BAlF₄ (Pm3̄m)
functional: ML-HSE06
predicted band gap: 5.86 eV

LaₓBi₁₋ₓLuO₃ (x = 0.5)/La₀.₅Y₀.₅Al₀.₂₅Sc₀.₇₅O₃ heterojunction (substrate: BiScO₃(001))
functional: an ML model of a dielectric-dependent hybrid+SOC
remark: this method failed a lab check
electron barrier from the first layer into the second: 1.48 eV

LiGa(111) (Fd3̄m) deposited on 6H SiC(0001)B
functional: ML-r²SCAN+rVV10
remark: this method failed a lab check
work of separation: 2.81 J/m²

Pt₃Sn(111)/single-layer SnSe
functional: ML-r²SCAN+rVV10
unrelaxed work of separation: 1.59 J/m²

film of TaC on Ga₂AsP(001)
functional: ML-r²SCAN
interface energy: 1.13 J/m²

In₃Sc₂Y₃ (Immm)
functional: ML-r²SCAN
predicted band gap: 0.00 eV

NpLiRbCl₆ (P3̄1c), (101̄1) facet
functional: ML-r²SCAN+rVV10
ionization energy: 6.43 eV

AgTaF6 (C2/m)
functional: ML-HSE06
electronic permittivity: 2.21

largely disordered IrPb/Al₂O₃ interface, with 2 interfacial O atoms per nm²
functional: ML-r²SCAN
remark: a learned potential made the glass
unrelaxed work of separation: 1.17 J/m²

amorphous Sn46Sb34Ga20 oxide
functional: ML-r²SCAN
remark: a learned potential made the glass
static dielectric constant: 13.9

amorphous W91Al5Ti4 oxide
functional: ML-r²SCAN with HSE06's shift
remark: a learned potential made the glass; this method failed a lab check
predicted Tauc gap: 3.99 eV

amorphous Sb27Si51S22
functional: ML-r²SCAN+rVV10
remark: a learned potential made the glass
Young's modulus: 51.4 GPa

InAs(110) (F4̄3m) deposited on ScB₂(101̄1) (P6/mmm), fit 2
functional: ML-r²SCAN+rVV10
remark: this method failed a lab check
work of separation: 1.53 J/m²

TiAs₁₂O₂₀ (I23), (211) facet
functional: ML-r²SCAN
ionization energy: 6.20 eV

MoNi4 on 4H-SiC(0001)
functional: ML-r²SCAN with HSE06 band edges
remark: this method failed a lab check
electron barrier: 1.54 eV

BiGa₃ZnN₂O₄ (P6₃)
functional: ML-r²SCAN+rVV10
bulk modulus: 101 GPa